{"formula": "Cu₂Ca₂Te₃", "sg": "C2/m", "case": "substitutional Li on the Ca site (Li_Ca)", "xc": "ML-HSE06 hybrid DFT", "remark": "further charges may be stable", "(0/+) thermodynamic transition level above the valence band edge [eV]": 0.01}
{"formula": "W7MoS16", "sg": "P-6m2", "case": "S on Mo's site", "xc": "ML-DD-RSH-CAM", "remark": "further charges may be stable", "(0/+) thermodynamic transition level above the valence band edge [eV]": 0.08}
{"formula": "Ba4Sb6O19", "sg": "I23", "case": "W on Sb's site", "xc": "ML-DD-RSH-CAM", "remark": "further charges may be stable", "(0/+) thermodynamic transition level above the valence band edge [eV]": 2.88}
{"formula": "Sn₂CaF₆", "sg": "P1̄", "case": "substitutional Dy on the Ca site (Dy_Ca)", "xc": "ML-r2SCAN+rVV10 with HSE06 band edges", "remark": "further charges may be stable; 4f levels left out", "(0/+) thermodynamic transition level above the valence band edge [eV]": 3.29}
{"formula": "Bi₄Au₃La₃", "sg": "I4̄3d", "case": "substitutional Te on the Bi site (Te_Bi)", "xc": "ML-HSE06 hybrid DFT", "remark": "further charges may be stable", "(0/+) thermodynamic transition level above the valence band edge [eV]": 0.74}
{"formula": "Zn₂GeSnP₄", "sg": "I4̄", "case": "substitutional C on the Sn site (C_Sn)", "xc": "ML-r2SCAN with HSE06 band edges", "remark": "further charges may be stable", "(0/+) thermodynamic transition level above the valence band edge [eV]": 0.01}
{"formula": "AlZnPS", "sg": "R3m", "case": "substitutional Sb on the S site (Sb_S)", "xc": "ML-HSE06 hybrid DFT", "remark": "further charges may be stable", "(0/+) thermodynamic transition level above the valence band edge [eV]": 0.44}
{"formula": "Al₃InSb₄", "sg": "P4̄3m", "case": "substitutional Sn on the In site (Sn_In)", "xc": "ML-r2SCAN+rVV10 with HSE06 band edges", "remark": "further charges may be stable", "(0/+) thermodynamic transition level above the valence band edge [eV]": 1.37}